Estimates from a network trained on simulations for possibly hypothetical materials (not simulated directly)

Compound; Space group; Functional; Valence-band spin-splitting coefficient α [eV Å]
LiGeNbO5; P21/c; ML-r2SCAN + spin-orbit coupling; 0.0000
BaLa4Sc2Zn2Te14Pb3; I4/m; ML-r2SCAN + spin-orbit coupling; 0.0000
Ge7H6CuIN4; P-1; ML-r2SCAN + spin-orbit coupling; 0.0000
barium nickel platinum oxide Ba2NiPtO6; P21/m; ML-r2SCAN + spin-orbit coupling; 0.0000
Pt7H5Br2O2Te; P21/m; ML-r2SCAN + spin-orbit coupling; 0.0000
Ba2WO2N2; C2/m; ML-r2SCAN + spin-orbit coupling; 0.0000
Hf2AlSnSbO10; P42nm; ML-r2SCAN + spin-orbit coupling; 0.0788
actinium sulfide Ac2S3; C2/c; ML-r2SCAN + spin-orbit coupling; 0.0000
Cs8LiIn4Bi3Sb2; P1; ML-r2SCAN + spin-orbit coupling; 0.3091
gadolinium cadmium oxide GdCdO2; C2/m; ML-r2SCAN + spin-orbit coupling; 0.0000
HgBe3O4; Pmn21; ML-r2SCAN + spin-orbit coupling; 0.1119
SrB4O6Br2; P-1; ML-r2SCAN + spin-orbit coupling; 0.0000
LiSeH; P21/m; ML-r2SCAN + spin-orbit coupling; 0.0000
Rb2Sc2Ge2Se3S3; P21/m; ML-r2SCAN + spin-orbit coupling; 0.0000
ZrSeSBr2; P-1; ML-r2SCAN + spin-orbit coupling; 0.0000
Fr2RbInCl6; Fm-3m; ML-r2SCAN + spin-orbit coupling; 0.0000
rubidium silver bismuth chloride Rb2AgBiCl6; Fm-3m; ML-r2SCAN + spin-orbit coupling; 0.0000
CaScAgSb6Se9S3; R3m; ML-r2SCAN + spin-orbit coupling; 0.4337
C8H10K2Mg10; P21/c; ML-r2SCAN + spin-orbit coupling; 0.0000
lithium strontium chloride Li2SrCl4; Pbam; ML-r2SCAN + spin-orbit coupling; 0.0000
indium cesium strontium sulfide InCsSrS3; P-42m; ML-r2SCAN + spin-orbit coupling; 0.0657
lanthanum gallium scandium telluride La2GaScTe5; Cmc21; ML-r2SCAN + spin-orbit coupling; 0.3152
cesium copper oxide Cs3CuO3; C2/m; ML-r2SCAN + spin-orbit coupling; 0.0000
lead magnesium fluoride PbMg2F8; Pnnm; ML-r2SCAN + spin-orbit coupling; 0.0000
Ba16CaNiSb6As6; R-3; ML-r2SCAN + spin-orbit coupling; 0.0000
LiSr2SiO4F; P21/m; ML-r2SCAN + spin-orbit coupling; 0.0000
SrRa2(PO4)2; P-3; ML-r2SCAN + spin-orbit coupling; 0.0000
cesium potassium tin sulfide CsKSnS3; P-1; ML-r2SCAN + spin-orbit coupling; 0.0000
C14H18N2O5Mg; C2/c; ML-r2SCAN + spin-orbit coupling; 0.0000
strontium niobium oxide Sr2Nb2O7; P-1; ML-r2SCAN + spin-orbit coupling; 0.0000
mercury barium zinc selenide Hg2Ba2ZnSe5; I-4m2; ML-r2SCAN + spin-orbit coupling; 0.1388
C18H22As2O10; P-1; ML-r2SCAN + spin-orbit coupling; 0.0000